# Learned estimates of DFT results for possibly hypothetical materials

At the ML-r²SCAN level, hexagonal ScO (scandium monoxide) (space group P6_3/m) shows a phonon-limited resistivity at 300 K of 50 μΩ cm.
At the ML-r²SCAN level, CaSiAsPd2 (space group P1) shows a phonon-limited resistivity at 300 K of 32.8 μΩ cm.
According to ML-r²SCAN, monoclinic Sn8Ni7CoCa8C2N14 (space group P2_1/m) has a phonon-limited resistivity at 300 K of 66 μΩ cm.
At the ML-PBEsol+SOC level, tetragonal In3AgCa (space group I4mm) shows a phonon-limited resistivity at 300 K of 15.0 μΩ cm.